Machine-learning estimates, not calculations

Pt6Si5(001) [P2_1/m]/BaGeF6(11-20) [R-3m] was studied in ML-predicted r²SCAN+rVV10 (remark: this method failed a lab check: work of separation), where its work of separation W_sep equals 0.39 J/m^2.

Within ML-predicted r²SCAN+rVV10, Im-3m V(100) on Fm-3m PbS(100) (remark: this method failed a lab check: work of separation) is found to have a work of separation W_sep of 3.35 J/m^2.

Pd4Se(110) [P-42_1c]/SrNb2O6(010) [P2_1/c] was studied in ML-predicted r²SCAN+rVV10 (remark: this method failed a lab check: work of separation), where its work of separation W_sep equals 1.24 J/m^2.

Within ML-predicted r²SCAN+rVV10, Sc(0001) on Nb2O5(110) (B-type pentoxide structure) (remark: this method failed a lab check: a work of adhesion's change between two substrates) is found to have a work of separation W_sep of 3.75 J/m^2.

Within ML-predicted r²SCAN+rVV10, Pt(110) [Fm-3m]/SnF4(001) [I4/mmm] (remark: this method failed a lab check: work of separation) is found to have a work of separation W_sep of 0.48 J/m^2.

Within ML-predicted r²SCAN+rVV10, Hf2S(10-12) [P6_3/mmc]/Hf3Si2(100) [P4/mbm] is found to have a work of separation W_sep of 3.37 J/m^2.

Within ML-predicted r²SCAN+rVV10, SnO(001) [P4/nmm]/NaTmS2(10-14) [R-3m] is found to have a work of separation W_sep of 0.47 J/m^2.

P-6m2 WC(10-11) on P-62m TaN(10-10) was studied in ML-predicted r²SCAN+rVV10, where its work of separation W_sep equals 4.76 J/m^2.

NdZn(110) [Pm-3m]/W(110) [Pm-3n] was studied in ML-predicted r²SCAN+rVV10, where its work of separation W_sep equals 3.61 J/m^2.

Ga(111) [Cmce]/Mo3Si(110) [Pm-3n] was studied in ML-predicted r²SCAN+rVV10, where its work of separation W_sep equals 4.41 J/m^2.

TaIrTe4(001) [Pmn2_1]/ZnCl2(100) [Pna2_1] was studied in ML-predicted r²SCAN+rVV10 (remark: this method failed a lab check: work of separation), where its work of separation W_sep equals 0.37 J/m^2.

Cmcm YGe(010) on P42/mnm TaO2(110) was studied in ML-predicted r²SCAN+rVV10, where its work of separation W_sep equals 1.83 J/m^2.